## Si0.4375Ge0.5625/Si0.59375Ge0.3125Sn0.09375 on Ge(110)
ML-HSE06 + spin-orbit coupling results
remark: this method failed a lab check
valence-band edge of the first layer above that of the second layer: 0.04 eV

## InP–Ge heterointerface, (110) orientation, at the in-plane lattice constant of GaAs
ML-HSE06 + spin-orbit coupling results
remark: this method failed a lab check
valence-band edge of the first layer above that of the second layer: -0.76 eV

## GaAs–In₀.₆₈₇₅Ga₀.₃₁₂₅As₀.₅P₀.₅ heterointerface, (001) orientation, at the in-plane lattice constant of InP
ML-HSE06 + spin-orbit coupling results
remark: this method failed a lab check
valence-band edge of the first layer above that of the second layer: 0.34 eV

## CdSe₀.₅₆₂₅S₀.₄₃₇₅–In₀.₆₂₅Al₀.₂₅Ga₀.₁₂₅As₀.₅₆₂₅Sb₀.₄₃₇₅ heterointerface, (001) orientation, at the in-plane lattice constant of AlSb
ML-HSE06 + spin-orbit coupling results
remark: this method failed a lab check
valence-band edge of the first layer above that of the second layer: -1.15 eV

## ZnSe₀.₇₅S₀.₂₅–Ga₀.₅Al₀.₅As heterointerface, (001) orientation, at the in-plane lattice constant of GaAs
ML-HSE06 + spin-orbit coupling results
remark: this method failed a lab check
valence-band edge of the first layer above that of the second layer: -0.78 eV

## AlP₀.₁₂₅As₀.₈₇₅–MgS₀.₅Se₀.₄₃₇₅Te₀.₀₆₂₅ heterointerface, (001) orientation, at the in-plane lattice constant of GaAs
ML-HSE06 + spin-orbit coupling results
remark: this method failed a lab check
valence-band edge of the first layer above that of the second layer: 1.13 eV

## AlP₀.₉₃₇₅As₀.₀₆₂₅–Ge heterointerface, (001) orientation, at the in-plane lattice constant of Al₀.₁₂₅Ga₀.₈₇₅P
ML-HSE06 + spin-orbit coupling results
remark: this method failed a lab check
valence-band edge of the first layer above that of the second layer: -1.87 eV

## MgSe₀.₈₇₅S₀.₁₂₅–AlP₀.₉₃₇₅As₀.₀₆₂₅ heterointerface, (001) orientation, at the in-plane lattice constant of GaAs
ML-HSE06 + spin-orbit coupling results
remark: this method failed a lab check
valence-band edge of the first layer above that of the second layer: -1.06 eV

## In₀.₀₆₂₅Ga₀.₉₃₇₅As₀.₇₅P₀.₂₅–Al₀.₈₇₅In₀.₁₂₅P heterointerface, (001) orientation, at the in-plane lattice constant of GaAs
ML-HSE06 + spin-orbit coupling results
remark: this method failed a lab check
valence-band edge of the first layer above that of the second layer: 0.78 eV

## Al₀.₈₇₅In₀.₁₂₅As–GaAs heterointerface, (110) orientation, at the in-plane lattice constant of Ge
ML-HSE06 + spin-orbit coupling results
remark: this method failed a lab check
valence-band edge of the first layer above that of the second layer: -0.42 eV

## Hg₀.₅₆₂₅Zn₀.₄₃₇₅S₀.₉₃₇₅Se₀.₀₆₂₅–Sn₀.₀₃₁₂₅Ge₀.₉₆₈₇₅ heterointerface, (110) orientation, at the in-plane lattice constant of Ge
ML-HSE06 + spin-orbit coupling results
remark: this method failed a lab check
valence-band edge of the first layer above that of the second layer: -1.40 eV

## Zn₀.₅Hg₀.₅Se–Mg₀.₅₆₂₅Zn₀.₄₃₇₅Se heterointerface, (001) orientation, at the in-plane lattice constant of GaAs
ML-HSE06 + spin-orbit coupling results
remark: this method failed a lab check
valence-band edge of the first layer above that of the second layer: 0.79 eV

## Al0.0625Ga0.9375As0.0625Sb0.9375/Cd0.3125Mg0.6875Te on In0.25Al0.75As0.25Sb0.75(001)
ML-HSE06 + spin-orbit coupling results
remark: this method failed a lab check
valence-band edge of the first layer above that of the second layer: 1.09 eV

## In₀.₀₆₂₅Al₀.₆₂₅Ga₀.₃₁₂₅N–Ga₀.₅Al₀.₅N heterointerface, (0001) orientation, at the in-plane lattice constant of AlN
ML-HSE06 + spin-orbit coupling results
remark: this method failed a lab check
valence-band edge of the first layer above that of the second layer: 0.04 eV

## Ga₀.₃₇₅In₀.₆₂₅As–GaP₀.₈₇₅As₀.₁₂₅ heterointerface, (001) orientation, at the in-plane lattice constant of Al₀.₃₁₂₅Ga₀.₆₈₇₅As₀.₇₅Sb₀.₂₅
ML-HSE06 + spin-orbit coupling results
remark: this method failed a lab check
valence-band edge of the first layer above that of the second layer: 0.23 eV

## GaP₀.₀₆₂₅As₀.₉₃₇₅–Ga₀.₅Al₀.₅As heterointerface, (110) orientation, at the in-plane lattice constant of Hg₀.₃₁₂₅Mg₀.₆₈₇₅S
ML-HSE06 + spin-orbit coupling results
remark: this method failed a lab check
valence-band edge of the first layer above that of the second layer: 0.28 eV

## Al₀.₆₈₇₅Ga₀.₃₁₂₅As₀.₅₆₂₅Sb₀.₄₃₇₅–Al₀.₃₁₂₅Ga₀.₆₈₇₅As₀.₆₂₅Sb₀.₃₇₅ heterointerface, (001) orientation, at the in-plane lattice constant of Hg₀.₀₆₂₅Cd₀.₉₃₇₅S
ML-HSE06 + spin-orbit coupling results
remark: this method failed a lab check
valence-band edge of the first layer above that of the second layer: -0.15 eV

## Cd₀.₈₁₂₅Zn₀.₁₈₇₅Se–AlSb₀.₃₇₅As₀.₆₂₅ heterointerface, (110) orientation, at the in-plane lattice constant of InAs₀.₉₃₇₅Sb₀.₀₆₂₅
ML-HSE06 + spin-orbit coupling results
remark: this method failed a lab check
valence-band edge of the first layer above that of the second layer: -0.99 eV

## In₀.₅₆₂₅Ga₀.₄₃₇₅Sb₀.₉₃₇₅P₀.₀₆₂₅–Ga₀.₂₅In₀.₇₅P heterointerface, (001) orientation, at the in-plane lattice constant of InP
ML-HSE06 + spin-orbit coupling results
remark: this method failed a lab check
valence-band edge of the first layer above that of the second layer: 1.28 eV

## In0.8125Ga0.1875As0.5P0.5/In0.3125Al0.6875As0.0625P0.9375 on InP(001)
ML-HSE06 + spin-orbit coupling results
remark: this method failed a lab check
valence-band edge of the first layer above that of the second layer: 0.32 eV

## GaSb₀.₉₃₇₅As₀.₀₆₂₅–Ge₀.₅₃₁₂₅Si₀.₄₆₈₇₅ heterointerface, (001) orientation, at the in-plane lattice constant of Si₀.₅Ge₀.₅
ML-HSE06 + spin-orbit coupling results
remark: this method failed a lab check
valence-band edge of the first layer above that of the second layer: 0.92 eV

## Ga₀.₄₃₇₅In₀.₅₆₂₅As–ZnS₀.₂₅Se₀.₂₅Te₀.₅ heterointerface, (001) orientation, at the in-plane lattice constant of InP
ML-HSE06 + spin-orbit coupling results
remark: this method failed a lab check
valence-band edge of the first layer above that of the second layer: 0.39 eV

## GaSb–In₀.₁₈₇₅Al₀.₈₁₂₅As₀.₃₁₂₅Sb₀.₆₈₇₅ heterointerface, (110) orientation, at the in-plane lattice constant of InP
ML-HSE06 + spin-orbit coupling results
remark: this method failed a lab check
valence-band edge of the first layer above that of the second layer: 0.57 eV

## In₀.₀₆₂₅Al₀.₈₁₂₅Ga₀.₁₂₅As–Ga₀.₁₈₇₅In₀.₈₁₂₅As heterointerface, (001) orientation, at the in-plane lattice constant of InP
ML-HSE06 + spin-orbit coupling results
remark: this method failed a lab check
valence-band edge of the first layer above that of the second layer: -0.38 eV

## Hg₀.₅Zn₀.₃₇₅Mg₀.₁₂₅S–Pd₀.₈₇₅Sn₀.₁₂₅ heterointerface, (110) orientation, at the in-plane lattice constant of Ge
ML-HSE06 + spin-orbit coupling results
remark: this method failed a lab check
valence-band edge of the first layer above that of the second layer: -0.77 eV

## In₀.₇₅Ga₀.₂₅As₀.₁₈₇₅P₀.₈₁₂₅–AlAs heterointerface, (001) orientation, at the in-plane lattice constant of InP
ML-HSE06 + spin-orbit coupling results
remark: this method failed a lab check
valence-band edge of the first layer above that of the second layer: 0.09 eV

## Al₀.₀₆₂₅In₀.₉₃₇₅As–Ga₀.₅Al₀.₅Sb heterointerface, (001) orientation, at the in-plane lattice constant of AlAs₀.₅Sb₀.₅
ML-HSE06 + spin-orbit coupling results
remark: this method failed a lab check
valence-band edge of the first layer above that of the second layer: -0.55 eV

## Ga₀.₀₆₂₅In₀.₉₃₇₅P–In₀.₆₂₅Al₀.₃₇₅As₀.₆₂₅Sb₀.₃₇₅ heterointerface, (001) orientation, at the in-plane lattice constant of GaAs
ML-HSE06 + spin-orbit coupling results
remark: this method failed a lab check
valence-band edge of the first layer above that of the second layer: -0.92 eV

## Zn₀.₃₇₅Hg₀.₆₂₅Te–Mg₀.₆₂₅Zn₀.₃₇₅Te heterointerface, (001) orientation, at the in-plane lattice constant of CdSe₀.₅Te₀.₅
ML-HSE06 + spin-orbit coupling results
remark: this method failed a lab check
valence-band edge of the first layer above that of the second layer: 0.77 eV

## Hg₀.₃₇₅Zn₀.₆₂₅S₀.₁₂₅Te₀.₈₇₅–InAs heterointerface, (110) orientation, at the in-plane lattice constant of Zn₀.₅Mg₀.₅Te
ML-HSE06 + spin-orbit coupling results
remark: this method failed a lab check
valence-band edge of the first layer above that of the second layer: -0.01 eV

## AlSb₀.₃₇₅As₀.₆₂₅–GaAs heterointerface, (001) orientation, at the in-plane lattice constant of GaAs
ML-HSE06 + spin-orbit coupling results
remark: this method failed a lab check
valence-band edge of the first layer above that of the second layer: 0.13 eV

## AlP₀.₁₂₅As₀.₈₇₅–Al₀.₇₅In₀.₂₅As heterointerface, (001) orientation, at the in-plane lattice constant of GaP
ML-HSE06 + spin-orbit coupling results
remark: this method failed a lab check
valence-band edge of the first layer above that of the second layer: -0.33 eV